Estimates, from a fitted model

Columns: ML-estimated volume per atom V₀ [Å³ per atom]; ML-estimated thermal conductivity [W/(m K)]
Sr11GaSb9 | 34.6 0.9
Sc2GeO4(CN2) (P-1) | 13.14 5.1
Rb2LiLaMo3O12 | 17.01 1.3
V3Co4B7 | 8.46 21
Fe7CCl12 | 21.3 1.4
In6AsSI2 | 29.8 0.66
BaCuHPO5 | 12.32 2.2
Zr2Li3F14 | 12.57 2.2
K3CuNi6C6 | 17.16 15
H3O5N5F | 10.90 1.6
ZnGeO2 | 14.37 4.2
potassium germanium bromide | 33.4 0.52
Zn5.4GaSn0.6O8 | 11.76 7.9
barium ozonide | 15.70 1.1
ZnH16C5BrN4O3 | 9.35 1.4
YBIr | 15.89 13